Machine-learning estimates for known or invented materials (not calculations).

When a neutral oxygen vacancy in monoclinic FrY(CO3)2 (#15) is calculated with ML-DFT-r2SCAN, the net moment change per monovacancy (ΔM_vac) is 0.002 Bohr magnetons.
We ran ML-DFT-r2SCAN on a neutral N vacancy in SrTi4N6 (C2/m) and found that its net moment change per monovacancy (ΔM_vac) is 0.003 Bohr magnetons.
We ran ML-DFT-r2SCAN on a neutral I vacancy in Cs2PtI6 (Fm-3m) and found that its net moment change per monovacancy (ΔM_vac) is 0.900 Bohr magnetons.
When a neutral copper vacancy in rhombohedral yttrium copper oxide YCuO3 (#167) is calculated with ML-DFT-r2SCAN, the net moment change per monovacancy (ΔM_vac) is 0.813 Bohr magnetons.
When a neutral copper vacancy in cubic copper tantalum telluride Cu3TaTe4 (#215) is calculated with ML-r2SCAN+rVV10, the net moment change per monovacancy (ΔM_vac) is -0.001 Bohr magnetons.
We ran ML-DFT-r2SCAN on a neutral O vacancy in Ti2AlIn2O8 (P212121) and found that its net moment change per monovacancy (ΔM_vac) is 0.000 Bohr magnetons.
We ran ML-DFT-r2SCAN on a neutral oxygen vacancy in tetragonal niobium molybdenum oxide Nb2MoO6 (#136) and found that its net moment change per monovacancy (ΔM_vac) is 0.018 Bohr magnetons.
When a neutral tellurium vacancy in monoclinic niobium telluride Nb5Te8 (#10) is calculated with ML-DFT-r2SCAN, the net moment change per monovacancy (ΔM_vac) is 0.021 Bohr magnetons.